Properties predicted by machine learning for known or invented materials (not calculations).

- glassy SiO₂–Al₂O₃–Ta₂O₅ (69.3 mol% SiO₂, 17.6 mol% Al₂O₃, 13.1 mol% Ta₂O₅): ML-HSE06 (remark: a learned potential made the glass) predicted bandgap energy with band tails included 4.99 eV
- amorphous Si81Al14Y5 oxynitride with 5% N: ML-r2SCAN (remark: a learned potential made the glass) predicted bandgap energy with band tails included 4.35 eV
- glassy SiO₂–TiO₂–Ta₂O₅–Y₂O₃ (39.5 mol% SiO₂, 37 mol% TiO₂, 16 mol% Ta₂O₅, 7.4 mol% Y₂O₃): ML-r2SCAN (remark: a learned potential made the glass) predicted bandgap energy with band tails included 3.30 eV
- glassy S₅₅Sb₂₆Se₁₉: ML-r2SCAN+D3 (remark: a learned potential made the glass) predicted E_g excluding tail states 1.25 eV
- glassy SiO₂–Y₂O₃–Ta₂O₅ (62.1 mol% SiO₂, 30.3 mol% Y₂O₃, 7.6 mol% Ta₂O₅): ML-r2SCAN (remark: a learned potential made the glass) predicted bandgap energy with band tails included 4.28 eV
- glassy SiO₂–Sc₂O₃ (75.8 mol% SiO₂, 24.2 mol% Sc₂O₃): ML-HSE06 (remark: a learned potential made the glass) predicted bandgap energy with band tails included 5.60 eV
- glassy La₂O₃–SiO₂–Al₂O₃ (31.7 mol% La₂O₃, 56.1 mol% SiO₂, 12.2 mol% Al₂O₃): ML-HSE06 (remark: a learned potential made the glass) predicted bandgap energy with band tails included 5.64 eV
- amorphous As42Ge20Te36Se2: ML-HSE06 (remark: a learned potential made the glass) predicted E_g excluding tail states 1.44 eV
- amorphous Si84Al16 oxide: ML-r2SCAN (remark: a learned potential made the glass) predicted bandgap energy with band tails included 5.05 eV
- glassy Al₂O₃–SiO₂–Sc₂O₃ (29 mol% Al₂O₃, 55.1 mol% SiO₂, 15.9 mol% Sc₂O₃): ML-HSE06 (remark: a learned potential made the glass) predicted bandgap energy with band tails included 5.57 eV
- amorphous Si55Sr30Al15 oxide: ML-HSE06 (remark: a learned potential made the glass) predicted bandgap energy with band tails included 5.43 eV
- glassy Y₂O₃–SiO₂–Ta₂O₅ (37.8 mol% Y₂O₃, 51.9 mol% SiO₂, 10.4 mol% Ta₂O₅): ML-HSE06 (remark: a learned potential made the glass) predicted bandgap energy with band tails included 5.32 eV
- glassy Se₄₉As₂₃Ge₁₅Si₁₃: ML-r2SCAN+D3 (remark: a learned potential made the glass) predicted E_g excluding tail states 1.69 eV
- glassy MgO–Al₂O₃–SiO₂ (73.1 mol% MgO, 14.3 mol% Al₂O₃, 12.6 mol% SiO₂): ML-HSE06 (remark: a learned potential made the glass) predicted bandgap energy with band tails included 4.74 eV
- glassy Sb₃₉Si₂₂Se₂₀Te₁₉: ML-HSE06 (remark: a learned potential made the glass) predicted E_g excluding tail states 1.48 eV
- amorphous Si87Ti9Mg4 oxynitride with 6% N: ML-r2SCAN (remark: a learned potential made the glass) predicted bandgap energy with band tails included 2.79 eV
- glassy Se₆₈Sb₁₇Te₁₁Si₄: ML-r2SCAN+D3 (remark: a learned potential made the glass) predicted E_g excluding tail states 1.18 eV
- glassy Si₀.₉₁Ti₀.₀₉O₁.₇₁N₀.₁₉: ML-r2SCAN (remark: a learned potential made the glass) predicted bandgap energy with band tails included 2.65 eV
- glassy Te₄₉Ge₃₄S₁₇: ML-r2SCAN+D3 (remark: a learned potential made the glass) predicted E_g excluding tail states 1.06 eV
- glassy As₄₀Te₂₉Sb₁₉Se₁₂: ML-HSE06 (remark: a learned potential made the glass) predicted E_g excluding tail states 1.43 eV
- glassy Ge₄₇S₃₀Te₁₅Sc₈: ML-HSE06 (remark: a learned potential made the glass) predicted E_g excluding tail states 1.72 eV
- glassy Se₆₆Te₁₇As₁₂S₅: ML-r2SCAN+D3 (remark: a learned potential made the glass) predicted E_g excluding tail states 1.34 eV
- glassy Se₄₂Sb₂₆Ga₂₁Si₁₁: ML-r2SCAN+D3 (remark: a learned potential made the glass) predicted E_g excluding tail states 1.45 eV
- glassy Se₄₃Ge₃₅As₉Si₉S₄: ML-HSE06 (remark: a learned potential made the glass) predicted E_g excluding tail states 1.93 eV